Estimated by a model fitted to DFT

- C2/m Hf2Te(100) on Pm-3m CsAu(110): ML-estimated r²SCAN+rVV10 (remark: this method failed a lab check: work of separation) work of separation (WoS) 1 J m⁻²
- Fddd TiGe2(010) on R-3m LiPb(11-20): ML-estimated r²SCAN+rVV10 work of separation (WoS) 1.14 J m⁻²
- Al(111) on TaC(001) (rock salt structure): ML-estimated r²SCAN+rVV10 (remark: this method has passed no lab check, and failed one on pairs that react) interfacial cleavage energy 1.78 J m⁻²
- P4/mmm PdHg(110) on P-6m2 NbN(10-12): ML-estimated r²SCAN+rVV10 work of separation (WoS) 2.9 J m⁻²